Machine-learning estimates, not calculations

ML-predicted r2SCAN+rVV10 run on TbAs (100) on a Nb (110) substrate finished: work of separation W_sep = 2.5 J/m²
ML-predicted r2SCAN+rVV10 run on Pm-3m Ti3AlN(110) on P-62m SrP(10-10) (remark: this method failed a lab check: work of separation) finished: work of separation W_sep = 2.35 J/m²
ML-predicted r2SCAN+rVV10 run on NiAl (110)/scheelite-structured CaWO4 (001) stack (remark: this method failed a lab check: a work of adhesion's change between two substrates) finished: work of separation W_sep = 0.48 J/m²
ML-predicted r2SCAN+rVV10 run on Rh (001)/TiSi2 (111) (C49 type) stack (remark: this method has passed no lab check, and failed one on pairs that react) finished: work of separation W_sep = 4.94 J/m²
ML-predicted r2SCAN+rVV10 run on RuO2 (101) on a Cr3Si (100) substrate finished: work of separation W_sep = 3.77 J/m²
ML-predicted r2SCAN+rVV10 run on Pd3P2S8 (0001) on a PtS (100) substrate finished: work of separation W_sep = 0.82 J/m²
ML-predicted r2SCAN+rVV10 run on RuB2 (001) on a PtGe (001) substrate finished: work of separation W_sep = 2.91 J/m²
ML-predicted r2SCAN+rVV10 run on Co2B (110) on a Cs2Se3 (110) substrate (remark: this method failed a lab check: work of separation) finished: work of separation W_sep = 1.27 J/m²
ML-predicted r2SCAN+rVV10 run on TiGa3 (001) on an Ir2P (100) substrate finished: work of separation W_sep = 6.3 J/m²
ML-predicted r2SCAN+rVV10 run on Pmn21 Ag3PS4(010) on P41212 TeO2(110) finished: work of separation W_sep = 0.43 J/m²
ML-predicted r2SCAN+rVV10 run on TbHg (111) on a rhombohedral Al2O3 (0001) substrate (remark: this method failed a lab check: work of separation) finished: work of separation W_sep = 2.05 J/m²
ML-predicted r2SCAN+rVV10 run on P-3m1 Ti2O(01-11) on C2/m MnPS3(001) (remark: this method failed a lab check: work of separation) finished: work of separation W_sep = 1.91 J/m²